These calculated values have been blurred a little, so none is exact

Q: What does approximate r2SCAN give for Zn_Ru + V_Ru complex in Ru (hcp)?
A: The kinetic barrier to long-range diffusion (in all three dimensions) is 2.07 eV.

Task: estimate the approximate HSE06 result for the Y_Ca-F_i complex in fluorite CaF2.
Answer: binding energy (Fermi level at mid-gap) 0.37 eV